## TlSb (Pnma)
ML-r2SCAN results
Im ε_inter at ħω = 2 eV: 31.5

## SrHCl (P4/nmm)
ML-r2SCAN results
refraction index: 1.81

## SrCu2GaS4 (I-42m)
ML-r2SCAN results
absorptive part ε_2 of the complex permittivity for 633 nm light: 1.2

## SrAg6Si2 (P4/mmm)
ML-r2SCAN results
Young modulus: 90 GPa